Surrogate-model predictions

With ML-hybrid DFT (HSE06), we obtain for S migration by the vacancy mechanism in ZrO2 in P42/nmc (tetragonal, on O's site, paired with a vacancy of O, charge 0) a migration barrier of 2.47 eV.
With surrogate hybrid DFT (HSE06), we obtain for the Ag_{Cd}-Sn_{Cd} associate in zincblende CdTe in F-43m (remark: shallow levels aren't counted) a transition level above valence band (+1/-1) of 1.18 eV.
With ML-estimated DFT (r2SCAN), we obtain for Crᵢ migration in SiO₂ in P3₂21 (α-quartz, +1 charge state) a migration barrier of 0.33 eV.
Calculations on Pᵢ migration in hafnium oxide HfO₂ in P2₁/c (monoclinic, +1 charge state) with estimated hybrid DFT (HSE06) yield a migration barrier of 2.62 eV.
With ML-hybrid DFT (HSE06), we obtain for the Ca_{Sn}-In_{Sn} associate in rutile SnO₂ a binding energy (positive if they attract) (between neutral defects) of 0.95 eV.
Calculations on Hf on Ga's site next to Mg on Ga's site in wurtzite GaN in P63mc with ML-predicted hybrid DFT (HSE06) yield a binding energy (positive if they attract) (between neutral defects) of 3.61 eV.
With ML-hybrid DFT (HSE06), we obtain for the Beᵢ-Crᵢ associate in diamond cubic Si a binding energy (positive if they attract) (Be_i(0) + Cr_i(+1) → Be_i–Cr_i(+1)) of 0.85 eV.
Calculations on the Mg_{C}-Hᵢ associate in 4H-SiC with ML-predicted hybrid DFT (HSE06) yield a binding energy (positive if they attract) (between neutral defects) of 3.13 eV.